Neural-network predictions for materials that may not exist.

compound	space group	functional	effective electron mass in the c direction [m0]
Tl2PbSrBr8	P2/m	ML-r2SCAN+rVV10	0.73
Mg4CdS5	I-4m2	ML-r2SCAN meta-GGA	0.33